{"compound": "cubic Au6Y12Sb", "space_group": "Im-3", "method": "ML-r²SCAN", "compression modulus [GPa]": 63}
{"compound": "monoclinic HgCu2GeTe3O", "space_group": "C2", "system": "neutral Cu vacancy defect (VCu), Cu-rich", "method": "ML-r2SCAN+rVV10", "defect formation enthalpy ΔH_f [eV]": 0.13}
{"compound": "Rb2NaVS2O2", "space_group": "P63/mmc", "system": "V vacancy, in the growth that favours it most", "method": "ML-r2SCAN with HSE06 band edges", "remark": "further charges may be stable", "ΔH_f (E_F = E_VBM + E_g/2) [eV]": 2.15}
{"compound": "MoN", "space_group": "P-4m2", "system": "(112) surface", "method": "an ML model of the study of adsorption in HSE06+D4 (starting from r2SCAN's structures)", "H adsorption energy (HSE06+D4) [eV]": -1.09}
{"compound": "Te2O5(001) covered by KHgF3(100)", "method": "ML-r2SCAN+rVV10 with HSE06 band edges", "E_v(KHgF3) - E_v(Te2O5) [eV]": 1.07}
{"compound": "a-SiAsTeSe (atomic ratio Si:As:Te:Se = 10:32:11:47)", "method": "ML-r2SCAN+D3", "remark": "a learned potential made the glass", "predicted electronic band gap ignoring tail states [eV]": 1.66}
{"compound": "tetragonal Mg3BaSe4", "space_group": "P42/m", "method": "ML-r²SCAN", "electron band mass [m_0]": 0.44}
{"compound": "Sc3AlGa", "space_group": "Pm-3m", "method": "ML-PBEsol+SOC", "room-temperature resistivity [μΩ-cm]": 62}
{"compound": "triclinic W2CuBaS2O6", "space_group": "P1", "method": "ML-r²SCAN", "hole effective mass [m_0]": 2.80}
{"compound": "orthorhombic Ga4Cu3NiSr2", "space_group": "Imma", "method": "ML-r²SCAN", "compression modulus [GPa]": 72}
{"compound": "trigonal Cr6B8Mo9P4Pd3", "space_group": "P-31c", "method": "ML-r²SCAN", "modulus of rigidity [GPa]": 119}
{"compound": "rhombohedral S2ZrPo2 (0001) surface", "space_group": "R-3m", "method": "ML-r2SCAN+rVV10", "surface energy γ [J m-2]": 0.16}
{"compound": "a-GeSbSe (atomic ratio Ge:Sb:Se = 46:14:40)", "method": "ML-r2SCAN+rVV10", "remark": "a learned potential made the glass", "density [g/cm^3]": 5.04}
{"compound": "monoclinic MoAg2Te4O12", "space_group": "C2/c", "method": "ML-r²SCAN", "predicted band-gap energy [eV]": 2.36}
{"compound": "monoclinic ruthenium disulphide", "space_group": "Cc", "system": "at 300 K", "method": "ML-r²SCAN", "lattice thermal conductivity κ_pure of isotopically pure material [W/(m·K)]": 34}
{"compound": "Na3Bi(BO3)2", "space_group": "P21/c", "method": "ML-r²SCAN", "predicted band-gap energy [eV]": 3.94}
{"compound": "a-Ge–Si–O (25.3 at.% Ge, 8 at.% Si and 66.7 at.% O)", "method": "ML-r2SCAN+rVV10", "remark": "a learned potential made the glass", "density [g/cm^3]": 3.29}
{"compound": "Ga3Cu/HfO2", "method": "ML-r²SCAN", "remark": "a learned potential made the glass", "work per unit area to separate the interface without relaxation [J m-2]": 0.77}
{"compound": "GaAs1−xSbx (x = 0.625)–AlAs heterointerface on GaAs(001)", "method": "ML-HSE06+SOC", "remark": "this method failed a lab check", "E_c(AlAs) - E_c(GaAs0.375Sb0.625) [eV]": -0.14}
{"compound": "6H SiC(10-10) covered by Sr3P4(100)", "method": "ML-r2SCAN+rVV10 with HSE06 band edges", "E_v(Sr3P4) - E_v(SiC) [eV]": 1.02}
{"compound": "trigonal Dy2O2GeN2 (10-12) surface", "space_group": "P-3m1", "system": "from the bulk band edges", "method": "ML-r²SCAN", "remark": "4f levels left out", "VBM depth below vacuum [eV]": 5.15}
{"compound": "CuAlSnTe4", "space_group": "Imma", "method": "ML-HSE06", "predicted band-gap energy [eV]": 0.00}
{"compound": "Ga2SiTe5", "space_group": "Pnnm", "system": "(210) surface", "method": "ML-r2SCAN+rVV10", "VBM depth below vacuum [eV]": 5.25}
{"compound": "orthorhombic magnesium germanium nitride", "space_group": "Pna21", "system": "Ge antisite on the N site (GeN)", "method": "ML-DD-RSH-CAM", "remark": "further charges may be stable", "(1+/0) donor level above the valence band [eV]": 1.98}
{"compound": "orthorhombic Sc2Sr2O5", "space_group": "Pmma", "method": "an ML model of an optimally tuned hybrid with spin-orbit coupling", "predicted band-gap energy [eV]": 5.22}
{"compound": "In0.8125Ga0.1875As0.375P0.625–InxAl1−xAs (x = 0.75) heterointerface on InP(001)", "method": "ML-HSE06+SOC", "remark": "this method failed a lab check", "E_v(In0.8125Ga0.1875As0.375P0.625) - E_v(In0.75Al0.25As) [eV]": -0.18}
{"compound": "orthorhombic TiMnO4 (011) surface", "space_group": "Cmcm", "system": "from the bulk band edges", "method": "ML-HSE06", "VBM depth below vacuum [eV]": 8.71}
{"compound": "IrO2/InAlAs2(110) stack", "method": "ML-r²SCAN", "energy per unit interface area [J m-2]": -4.03}
{"compound": "Ru(0001) on CoSi2(110) (fluorite structure)", "method": "ML-r2SCAN+rVV10", "remark": "this method failed a lab check", "interfacial work of separation [J m-2]": 4.76}
{"compound": "orthorhombic Al3Ta3B6N2", "space_group": "Cmcm", "method": "ML-HSE06", "predicted band-gap energy [eV]": 0.00}
{"compound": "Ni2In/GaAs(110) stack", "method": "ML-r2SCAN with HSE06 band edges", "remark": "this method failed a lab check", "Schottky barrier height for electrons [eV]": 0.69}
{"compound": "B2YInO6", "space_group": "P321", "method": "ML-r²SCAN", "static dielectric constant κ": 10.7}